Estimated by a model fitted to DFT

At the estimated HSE06 level, a complex of C replacing a W atom and interstitial Li in bulk 2H-WS2 shows a binding energy (positive if they attract) (between neutral defects) of 1.99 eV. According to estimated HSE06, a complex of interstitial Cu and interstitial Mn in germanium has a binding energy evaluated at the conduction band's bottom of 0.48 eV. At the ML-estimated HSE06 level, a Fe_Si substitution paired with substitutional Mg on the Si sublattice in β-Si3N4 (P63/m) shows a binding energy associated with Fe_Si(0) + Mg_Si(0) → Fe_Si–Mg_Si(0) of 1.01 eV. According to surrogate HSE06, C on the Si sublattice and one Mn atom in an interstitial position on neighbouring sites in 4H-SiC has an energy gain upon C_Si(0) + Mn_i(+3) → C_Si–Mn_i(+3) of 2.1 eV.